{"compound": "monoclinic Ba₂Si₃O₈", "space_group": "P2₁/c, #14", "system": "Gd substituting for Ba, growth conditions giving the lowest defect formation energy", "method": "ML-r2SCAN with HSE06 band edges", "remark": "further charges may be stable", "formation energy with Fermi level in mid gap [eV]": -0.3}
{"compound": "cubic SrMgTaNbF₁₄", "space_group": "Pa-3, #205", "system": "Mn substituting for Ta, growth conditions giving the lowest defect formation energy", "method": "ML-r2SCAN with HSE06 band edges", "remark": "further charges may be stable", "formation energy with Fermi level in mid gap [eV]": 0.5}
{"compound": "monoclinic BaSi(PO₄)₂", "space_group": "C2/m, #12", "system": "H interstitial, growth conditions giving the lowest defect formation energy", "method": "ML-r2SCAN with HSE06 band edges", "remark": "further charges may be stable", "formation energy with Fermi level in mid gap [eV]": 1.9}
{"compound": "orthorhombic InSbSe₃", "space_group": "Cmc2₁, #36", "system": "N substituting for Se, growth conditions giving the lowest defect formation energy", "method": "ML-r2SCAN with HSE06 band edges", "remark": "further charges may be stable", "formation energy with Fermi level in mid gap [eV]": 2.5}
{"compound": "tetragonal PtS", "space_group": "P4₂/m, #84", "system": "H interstitial", "method": "an ML model of the study of a defect (r2SCAN, against HSE06's band edges)", "remark": "further charges may be stable", "defect's formation energy in mid-gap, under the growth that favours it [eV]": 0.7}
{"compound": "CuAu-ordered CuAlS₂", "system": "Ga substituting for Cu, growth conditions giving the lowest defect formation energy", "method": "ML-r2SCAN with HSE06 band edges", "remark": "further charges may be stable", "formation energy with Fermi level in mid gap [eV]": 2.0}
{"compound": "triclinic Zn₄O₃S", "space_group": "P-1, #2", "system": "N substituting for S, growth conditions giving the lowest defect formation energy", "method": "ML-r2SCAN+rVV10 with HSE06 band edges", "remark": "further charges may be stable", "formation energy with Fermi level in mid gap [eV]": 2.5}
{"compound": "rhombohedral LuBiO₃", "space_group": "R3c, #161", "system": "Ce substituting for Lu", "method": "an ML model of the study of a defect (r2SCAN, against HSE06's band edges)", "remark": "further charges may be stable", "defect's formation energy in mid-gap, under the growth that favours it [eV]": 0.3}
{"compound": "CdV2O6", "space_group": "C2/m", "system": "W on V's site, in the growth that favours it most", "method": "ML-r2SCAN with HSE06 band edges", "remark": "further charges may be stable", "formation energy with Fermi level in mid gap [eV]": -0.3}
{"compound": "monoclinic La₅ScN₆", "space_group": "C2/m, #12", "system": "La self-interstitial, growth conditions giving the lowest defect formation energy", "method": "ML-r2SCAN with HSE06 band edges", "remark": "further charges may be stable", "formation energy with Fermi level in mid gap [eV]": 2.5}
{"compound": "RuS2", "space_group": "Pa-3", "system": "F on S's site, in the growth that favours it most", "method": "ML-r2SCAN with HSE06 band edges", "remark": "further charges may be stable", "formation energy with Fermi level in mid gap [eV]": 1.0}
{"compound": "InAl2As3", "space_group": "P3m1", "system": "In on Al's site", "method": "an ML model of the study of a defect (r2SCAN, against HSE06's band edges)", "remark": "further charges may be stable", "defect's formation energy in mid-gap, under the growth that favours it [eV]": -0.1}
{"compound": "tetragonal HgBeSe₂", "space_group": "I-42d, #122", "system": "missing Hg atom, growth conditions giving the lowest defect formation energy", "method": "ML-r2SCAN with HSE06 band edges", "remark": "further charges may be stable", "formation energy with Fermi level in mid gap [eV]": 0.9}
{"compound": "B7AsP6", "space_group": "P3m1", "system": "P on B's site, in the growth that favours it most", "method": "ML-r2SCAN+rVV10 with HSE06 band edges", "remark": "further charges may be stable", "formation energy with Fermi level in mid gap [eV]": 2.8}
{"compound": "triclinic Hf₂ON₂", "space_group": "P1, #1", "system": "As interstitial", "method": "an ML model of the study of a defect (r2SCAN, against HSE06's band edges)", "remark": "further charges may be stable", "defect's formation energy in mid-gap, under the growth that favours it [eV]": 4.6}
{"compound": "cubic Zn₄Te₃Se", "space_group": "P-43m, #215", "system": "Co substituting for Zn, growth conditions giving the lowest defect formation energy", "method": "ML-r2SCAN+rVV10 with HSE06 band edges", "remark": "further charges may be stable", "formation energy with Fermi level in mid gap [eV]": 0.3}
{"compound": "monoclinic LiZn₃ScS₅", "space_group": "C2, #5", "system": "As substituting for S", "method": "an ML model of the study of a defect (r2SCAN+rVV10, against HSE06's band edges)", "remark": "further charges may be stable", "defect's formation energy in mid-gap, under the growth that favours it [eV]": 1.1}
{"compound": "tetragonal CsLiWSe₄", "space_group": "I-4, #82", "system": "N interstitial", "method": "an ML model of the study of a defect (r2SCAN+rVV10, against HSE06's band edges)", "remark": "further charges may be stable", "defect's formation energy in mid-gap, under the growth that favours it [eV]": 2.9}
{"compound": "LiCd2AlTe4", "space_group": "Pmn21", "system": "Te vacancy, in the growth that favours it most", "method": "ML-r2SCAN with HSE06 band edges", "remark": "further charges may be stable", "formation energy with Fermi level in mid gap [eV]": 1.9}
{"compound": "monoclinic BeZn₇Sn₂As₈", "space_group": "Cc, #9", "system": "H interstitial", "method": "an ML model of the study of a defect (r2SCAN+rVV10, against HSE06's band edges)", "remark": "further charges may be stable", "defect's formation energy in mid-gap, under the growth that favours it [eV]": 1.7}
{"compound": "orthorhombic RuAl₂", "space_group": "Fddd, #70", "system": "Ho substituting for Al, growth conditions giving the lowest defect formation energy", "method": "ML-r2SCAN with HSE06 band edges", "remark": "further charges may be stable", "formation energy with Fermi level in mid gap [eV]": 2.1}
{"compound": "tetragonal ThOSe", "space_group": "P4/nmm, #129", "system": "N substituting for O, growth conditions giving the lowest defect formation energy", "method": "ML-r2SCAN with HSE06 band edges", "remark": "further charges may be stable", "formation energy with Fermi level in mid gap [eV]": 0.0}
{"compound": "hexagonal ZnTe", "space_group": "P6₄22, #181", "system": "Cl substituting for Te", "method": "an ML model of the study of a defect (r2SCAN+rVV10, against HSE06's band edges)", "remark": "further charges may be stable", "defect's formation energy in mid-gap, under the growth that favours it [eV]": 0.8}
{"compound": "orthorhombic ZnLa₂O₄", "space_group": "Cmcm, #63", "system": "missing Zn atom, growth conditions giving the lowest defect formation energy", "method": "ML-r2SCAN with HSE06 band edges", "remark": "further charges may be stable", "formation energy with Fermi level in mid gap [eV]": 1.0}
{"compound": "cubic ZnIn₆As₄Se₄", "space_group": "F-43m, #216", "system": "B substituting for In, growth conditions giving the lowest defect formation energy", "method": "ML-r2SCAN+rVV10 with HSE06 band edges", "remark": "further charges may be stable", "formation energy with Fermi level in mid gap [eV]": 1.5}
{"compound": "orthorhombic HfSnO₄", "space_group": "Cmmm, #65", "system": "Cl substituting for O, growth conditions giving the lowest defect formation energy", "method": "ML-r2SCAN with HSE06 band edges", "remark": "further charges may be stable", "formation energy with Fermi level in mid gap [eV]": 1.5}
{"compound": "cubic Zn₃BeSe₄", "space_group": "P-43m, #215", "system": "Au substituting for Zn", "method": "an ML model of the study of a defect (r2SCAN, against HSE06's band edges)", "remark": "further charges may be stable", "defect's formation energy in mid-gap, under the growth that favours it [eV]": 0.6}
{"compound": "Sr₂MgGe₂O₇ melilite", "system": "F substituting for O, growth conditions giving the lowest defect formation energy", "method": "ML-r2SCAN with HSE06 band edges", "remark": "further charges may be stable", "formation energy with Fermi level in mid gap [eV]": 0.6}
{"compound": "rhombohedral NaPrS₂", "space_group": "R-3m, #166", "system": "Zr substituting for Pr, growth conditions giving the lowest defect formation energy", "method": "ML-r2SCAN+rVV10 with HSE06 band edges", "remark": "further charges may be stable", "formation energy with Fermi level in mid gap [eV]": -0.7}
{"compound": "trigonal In₂TeO₆", "space_group": "P321, #150", "system": "C substituting for O, growth conditions giving the lowest defect formation energy", "method": "ML-r2SCAN with HSE06 band edges", "remark": "further charges may be stable", "formation energy with Fermi level in mid gap [eV]": 4.2}
{"compound": "wurtzite-derived ZnTiN₂", "system": "Li substituting for Zn", "method": "an ML model of the study of a defect (r2SCAN, against HSE06's band edges, with one trapped carrier's self-interaction removed)", "remark": "further charges may be stable", "defect's formation energy in mid-gap, under the growth that favours it [eV]": 1.0}
{"compound": "LiNb3O8", "space_group": "Cmcm", "system": "N on O's site, in the growth that favours it most", "method": "ML-r2SCAN with HSE06 band edges", "remark": "further charges may be stable", "formation energy with Fermi level in mid gap [eV]": 2.7}